{"compound": "Si0.1875Ge0.78125Sn0.03125/Si0.96875Ge0.03125 on Ge(110)", "method": "ML-HSE06 + spin-orbit coupling", "remark": "this method failed a lab check", "hole barrier from the first layer into the second [eV]": 0.44}
{"compound": "ruthenium metal", "space_group": "No. 194", "system": "isolated Zr solute atom", "method": "ML-r²SCAN", "heat of solution from its element [eV]": -0.27}
{"compound": "In0.1875Al0.625Ga0.1875As/In0.1875Al0.1875Ga0.625As heterojunction on GaAs(001)", "method": "ML-HSE06 + spin-orbit coupling", "remark": "this method failed a lab check", "hole barrier from the first layer into the second [eV]": -0.25}
{"compound": "Li4CaP2", "space_group": "No. 166", "system": "Li-on-Ca antisite (Li_{Ca})", "method": "ML-HSE", "remark": "further charges may be stable", "transition level above valence band (0/-1) [eV]": 0.02}
{"compound": "CaHgO2", "space_group": "No. 166", "system": "Tb atom occupying a Ca lattice site (Tb_{Ca})", "method": "an ML model of the study of a defect (r²SCAN+rVV10, against HSE06's band edges, with one trapped carrier's self-interaction removed)", "remark": "further charges may be stable", "defect's formation energy in mid-gap, under the growth that favours it [eV]": 0.32}
{"compound": "Ta3IrAl2C", "space_group": "No. 227", "method": "ML-r²SCAN", "shear modulus [GPa]": 159}
{"compound": "β-AlIn0.25Ga0.75O3/β-Ga2O3 on β-In0.25Ga1.75O3(001)", "method": "an ML model of a dielectric-dependent hybrid + spin-orbit coupling", "remark": "this method failed a lab check", "electron barrier from the first layer into the second [eV]": -0.55}
{"compound": "P41212 SiO2(001) on C2/c Nb2O5(100)", "method": "ML-r²SCAN+rVV10 with HSE06 band edges", "valence offset (film less substrate) [eV]": -0.81}
{"compound": "Ca2PoCl2", "space_group": "No. 9", "method": "ML-HSE", "estimated band gap [eV]": 3.27}
{"compound": "RbNa2TaP8", "space_group": "No. 126", "method": "ML-r²SCAN+rVV10", "mean electron mass [electron masses]": 1.58}
{"compound": "LaTa3TiIr4", "space_group": "No. 107", "method": "ML-r²SCAN", "remark": "without LO-TO splitting", "top optical phonon [cm⁻¹]": 278}
{"compound": "monoclinic Pt5Se4 (001) deposited on hexagonal BN (0001)", "method": "ML-r²SCAN+rVV10", "remark": "this method failed a lab check", "work of separation [J/m²]": 0.33}
{"compound": "RbAl6Si2F27", "space_group": "No. 155", "system": "interstitial F diffusion, ion charge: -1, path: the easiest", "method": "ML-r²SCAN on a learned potential's paths", "migration barrier [eV]": 0.43}
{"compound": "Zr2Cu2Re2Mo3W3", "space_group": "No. 99", "method": "ML-r²SCAN", "bulk modulus [GPa]": 237}
{"compound": "SrAl3B", "space_group": "P4mm", "system": "(100) surface", "method": "ML-r²SCAN", "work function [eV]": 3.59}
{"compound": "Bi0.41Ge0.33Al0.26O1.67 glass", "method": "ML-r²SCAN+rVV10", "remark": "a learned potential made the glass", "formation energy [eV/atom]": -1.94}
{"compound": "bilayer InSb2S4Cl", "method": "ML-r²SCAN+rVV10", "remark": "this method failed a lab check", "work of separation [J/m²]": 0.412}
{"compound": "Ca2Rh4GaAs3", "space_group": "P-4m2", "method": "ML-r²SCAN", "plasma frequency [eV]": 3.64}
{"compound": "KAgCeCl6", "space_group": "No. 146", "method": "ML-r²SCAN+U+rVV10", "estimated band gap [eV]": 1.02}
{"compound": "Mg7Ge2Sb2", "space_group": "No. 227", "method": "ML-r²SCAN+rVV10", "bulk modulus [GPa]": 49.8}
{"compound": "Ba5Ir2Sb6", "space_group": "No. 55", "method": "ML-r²SCAN+rVV10", "shear modulus [GPa]": 23.2}
{"compound": "TaCo2Ni6", "space_group": "F-43m", "system": "(331) surface", "method": "an ML model of the study of adsorption in HSE06+D4 (starting from r²SCAN's structures)", "adsorption energy of OH by HSE06+D4 [eV]": -1.35}
{"compound": "Co0.93Zn0.07 glass", "method": "ML-r²SCAN", "remark": "a learned potential made the glass", "density [g/cm³]": 8.81}
{"compound": "LiNi2P3O10(11-1) slab", "space_group": "No. 11", "system": "from the bulk band edges", "method": "ML-HSE", "ionization potential [eV]": 9.01}